| Compound | Symmetry | System | Method | Remark | Result |
|---|---|---|---|---|---|
| Cs₂SbH | P1̄, no. 2 | - | ML-r2SCAN+rVV10 | - | conduction-band effective mass 0.41 m_0 |
| TlSiTe₃ (2L) | - | - | ML-r2SCAN+rVV10 | this method failed a lab check | ideal work of separation 0.307 J m⁻² |
| Dy₅Zr₁₀N₉O₆ | Immm, no. 71 | - | ML-PBEsol with spin–orbit coupling | - | bulk resistivity at room temperature 33.3 micro-ohm cm |
| melt-quenched amorphous Mg₅Te₃₄S₆₁ (at.%) | - | - | an ML model of a learned potential | - | specific mass 3.70 g/cm³ |
| MgAg₇ | Fm3̄m, no. 225 | - | ML-r²SCAN | - | formation energy -0.05 eV/atom |
| TlIn2GaTe4 | I222 | (010) surface | ML-r2SCAN+rVV10 | - | ionization potential 4.95 eV |
| MgScGa₁₂Cu₁₂ | C2/m, no. 12 | - | ML-r²SCAN | - | estimated band-gap energy 0.00 eV |
| Sc3WRu4 | P4/mmm | (001) surface | ML-RPBE | - | work function 2.71 eV |